Learned estimates of DFT results for materials that may not exist (not calculations)

* hexagonal CaLaZn₄Pb₂ (space group P6̄m2): ML-r2SCAN real part of the dielectric function at 633 nm -2.4
* tetragonal NiRhV (space group P4/nmm): ML-r2SCAN real part of the dielectric function at 633 nm 1.1
* orthorhombic Fe₃RhTe₈ (space group Aea2): ML-r²SCAN+rVV10 real part of the dielectric function at 633 nm 6.7
* tetragonal Ta₂Rh₂Pd (space group P4/mbm): ML-r2SCAN real part of the dielectric function at 633 nm 7.4
* monoclinic Y₂Pd₄ZnSn₃ (space group C2/m): ML-r2SCAN real part of the dielectric function at 633 nm -4.9
* tetragonal MnFe₃Cu₄ (space group P4/mmm): ML-r2SCAN real part of the dielectric function at 633 nm -5.8
* tetragonal Sr₂MoO₄ (space group I4/mmm): ML-r2SCAN real part of the dielectric function at 633 nm 2.4
* tetragonal La₂PdBe₃Ge₄ (space group P4̄m2): ML-r2SCAN real part of the dielectric function at 633 nm 2.2
* rhombohedral Y₈Sn₃SbSe₄ (space group R3̄m): ML-r²SCAN+rVV10 real part of the dielectric function at 633 nm 5.2
* cubic Ca₄Y₂Mg₂₃Fe (space group Fm3̄m): ML-r2SCAN real part of the dielectric function at 633 nm -16.5
* orthorhombic Ca₂CoSi₂Ge₂Ru (space group Pnma): ML-r2SCAN real part of the dielectric function at 633 nm 5.3
* orthorhombic SrYNi₂ (space group Amm2): ML-r2SCAN real part of the dielectric function at 633 nm -1.4
* orthorhombic BaIn₂Al (space group Pmmn): ML-r2SCAN real part of the dielectric function at 633 nm -0.2
* Ru5AuTa6 (space group Immm): ML-r2SCAN real part of the dielectric function at 633 nm 8.6
* trigonal Ac₃LaCr₄Ga₆ (space group P3): ML-r2SCAN real part of the dielectric function at 633 nm 3.0
* tetragonal PrMgZr (space group I4/mmm): ML-r2SCAN real part of the dielectric function at 633 nm -7.7
* tetragonal CaYAg (space group I4mm): ML-r2SCAN real part of the dielectric function at 633 nm -7.1
* ZrFe6Al6 (space group Immm): ML-r2SCAN real part of the dielectric function at 633 nm -1.3
* tetragonal GaZnIn₅ (space group P4/mmm): ML-r2SCAN real part of the dielectric function at 633 nm -42.8
* orthorhombic W₃PdSn₃ (space group Cmcm): ML-r2SCAN real part of the dielectric function at 633 nm 5.3
* orthorhombic ordered YAl₁.₅Ga₀.₅ (space group Pmm2): ML-r2SCAN real part of the dielectric function at 633 nm 3.8
* orthorhombic TmNiMg (space group Pnma): ML-r2SCAN real part of the dielectric function at 633 nm -7.0
* orthorhombic Mg₈RhIr₂ (space group Immm): ML-r2SCAN real part of the dielectric function at 633 nm -6.3
* rhombohedral La₂Y₃MgSn₂Pd (space group R3m): ML-r2SCAN real part of the dielectric function at 633 nm 2.4
* Ta4Ru5Ga (space group P4/mmm): ML-r2SCAN real part of the dielectric function at 633 nm 13.9
* Nd2YV2In4N9 (space group Cmcm): ML-r2SCAN real part of the dielectric function at 633 nm 7.3
* orthorhombic Sr₆Ag₅Ga (space group Cmmm): ML-r2SCAN real part of the dielectric function at 633 nm -2.6
* hexagonal Zr₃IrAl₃SnSi (space group P6̄): ML-r2SCAN real part of the dielectric function at 633 nm 4.9
* orthorhombic Ti₄NbAl (space group Pmma): ML-r2SCAN real part of the dielectric function at 633 nm -2.3
* cubic TiPdAgIn (space group F4̄3m): ML-r2SCAN real part of the dielectric function at 633 nm 3.1
* trigonal Zr₅In₃Co₃CuRu₄ (space group P3m1): ML-r2SCAN real part of the dielectric function at 633 nm 8.2
* ScMgTi (space group Cm): ML-r2SCAN real part of the dielectric function at 633 nm -6.0